Estimated by a model fitted to DFT

## I4/mcm CoSn$_{2}$(110) on a P6$_{3}$/mmc Tl(10-11) substrate
ML-predicted r2SCAN+rVV10 results
work of separation: 1.23 J/m2

## Pm-3m HfRu(111) on Im-3m Mo(100)
ML-predicted r2SCAN+rVV10 results
work of separation: 4.91 J/m2

## Fm-3m La(100) on a Pbcn FeAl$_{3}$Si$_{2}$(001) substrate
ML-predicted r2SCAN+rVV10 results
work of separation: 3 J/m2

## P63/mmc Mg(0001) on I4/mmm Mn3Ga(001)
ML-predicted r2SCAN+rVV10 results
work of separation: 2.21 J/m2

## P6/mmm NbB2(11-20) on Fm-3m Rh(100)
ML-predicted r2SCAN+rVV10 results
work of separation: 5.2 J/m2

## P63/mmc Os(0001) on Pm-3m ScPt3(100)
ML-predicted r2SCAN+rVV10 results
work of separation: 4.61 J/m2

## P4$_{2}$/mnm V$_{8}$N(100) on a Pm-3m TiRe(110) substrate
ML-predicted r2SCAN+rVV10 results
work of separation: 6.5 J/m2

## Fm-3m Pt(110) on I41/amd Sn(100)
ML-predicted r2SCAN+rVV10 results
work of separation: 3.69 J/m2

## Fm-3m ZrB12(100) on Fm-3m ZrC(100)
ML-predicted r2SCAN+rVV10 results
work of separation: 3.06 J/m2

## Pm-3m YAg(111) on a P6/mmm YB$_{2}$(10-11) substrate
ML-predicted r2SCAN+rVV10 results
work of separation: 2.23 J/m2

## Fm-3m ScS(100) on a P4/nmm ZrS(001) substrate
ML-predicted r2SCAN+rVV10 results
work of separation: 0.99 J/m2

## CuZn(110)/rock salt-type NbN(110) interface
ML-predicted r2SCAN+rVV10 results
remark: this method has passed no lab check, and failed one on pairs that react
work of separation: 2.7 J/m2

## Pm-3m Ni$_{3}$Si(111) on a Fm-3m Pd(111) substrate
ML-predicted r2SCAN+rVV10 results
work of separation: 4.03 J/m2

## Pm-3m LaMg(100) on a P4$_{2}$/nmc ZrO$_{2}$(001) substrate
ML-predicted r2SCAN+rVV10 results
remark: this method failed a lab check: work of separation
work of separation: 1.65 J/m2

## R-3m Sb2Te3(0001) on F-43m SiC(110)
ML-predicted r2SCAN+rVV10 results
work of separation: 0.7 J/m2

## P-43m Cu$_{3}$TaSe$_{4}$(110) on a Pnma LaFeO$_{3}$(100) substrate
ML-predicted r2SCAN+rVV10 results
work of separation: 0.82 J/m2

## Im-3m Li(100) on a R-3c AlF$_{3}$(10-14) substrate
ML-predicted r2SCAN+rVV10 results
remark: this method failed a lab check: work of separation
work of separation: 1.18 J/m2

## Fm-3m Pt(111) on P213 RhSi(110)
ML-predicted r2SCAN+rVV10 results
work of separation: 3.68 J/m2

## R-3m Sr$_{3}$P$_{2}$O$_{8}$(01-12) on a C2/c Nb$_{2}$O$_{5}$(100) substrate
ML-predicted r2SCAN+rVV10 results
work of separation: 0.91 J/m2

## Pm-3n W(111) on Cmce LaOS(110)
ML-predicted r2SCAN+rVV10 results
remark: this method failed a lab check: work of separation
work of separation: 2.65 J/m2

## Fm-3m Al(100) on I4/mmm Hf3Te2(001)
ML-predicted r2SCAN+rVV10 results
work of separation: 0.39 J/m2

## P6$_{3}$/mmc K$_{3}$Sb(0001) on an I-42d ZnCN$_{2}$(100) substrate
ML-predicted r2SCAN+rVV10 results
work of separation: 0.99 J/m2

## C2/m CuAl(001) on a P-3m1 Ti$_{2}$O(0001) substrate
ML-predicted r2SCAN+rVV10 results
work of separation: 3.73 J/m2

## P4$_{3}$2$_{1}$2 ZnP$_{2}$(001) on a Pnma SrCaSn(100) substrate
ML-predicted r2SCAN+rVV10 results
work of separation: 1.14 J/m2